Surrogate-model predictions

| formula | symmetry | case | method | remark | result |
|---|---|---|---|---|---|
| m-hafnium(IV) oxide | - | V_O–As_O complex | ML-estimated HSE06 | shallow levels aren't counted | (3+/+) thermodynamic transition level below the conduction band edge 3.72 eV |
| monoclinic InGaZnO4 (indium gallium zinc oxide) | P2/m | Zr_Ga–Mg_Ga complex, an ordered alloy | surrogate HSE06 | shallow levels aren't counted | (+/0) thermodynamic transition level below the conduction band edge 2.9 eV |
| wurtzite AlN | P63mc | Be on Al's site next to interstitial N | ML-HSE06 | shallow levels aren't counted | (0/−) thermodynamic transition level below the conduction band edge 2.63 eV |
| monoclinic gallium sesquioxide | - | Mn_Ga–Fe_Ga complex | estimated HSE06 | shallow levels aren't counted | (+/0) thermodynamic transition level below the conduction band edge 2.45 eV |
| diamond (carbon) | - | Ni_i–F_i complex | surrogate HSE06 | shallow levels aren't counted | (0/−) thermodynamic transition level below the conduction band edge 1.96 eV |
| 4H-SiC | P63mc | Cl on C's site next to interstitial Fe | surrogate HSE06 | shallow levels aren't counted | (2+/+) thermodynamic transition level below the conduction band edge 1.24 eV |
| anatase titanium(IV) oxide | - | Co_i–Y_Ti complex | ML-predicted HSE06 | shallow levels aren't counted | (3+/2+) thermodynamic transition level below the conduction band edge 2.91 eV |
| hexagonal lanthanum sesquioxide | - | O_i–Cl_i complex | surrogate HSE06 | shallow levels aren't counted | (3+/+) thermodynamic transition level below the conduction band edge 4.53 eV |
| α-aluminum(III) oxide | - | Zn_Al–Li_Al complex | ML-estimated HSE06 | shallow levels aren't counted | (2−/3−) thermodynamic transition level below the conduction band edge 5.77 eV |
| hexagonal gallium mononitride | - | V_N–P_Ga complex | estimated HSE06 | shallow levels aren't counted | (+/0) thermodynamic transition level below the conduction band edge 0.23 eV |
| monoclinic HfZrO4 (hafnium zirconate) | Pc | Cr_i–V_Hf complex, an ordered alloy | ML-HSE06 | shallow levels aren't counted | (3−/4−) thermodynamic transition level below the conduction band edge 0.56 eV |
| CuAu-I ordered InGaAs2 | P-4m2 | W_Ga–Al_Ga complex, an ordered alloy | ML-predicted HSE06 | shallow levels aren't counted | (2+/+) thermodynamic transition level below the conduction band edge 0.41 eV |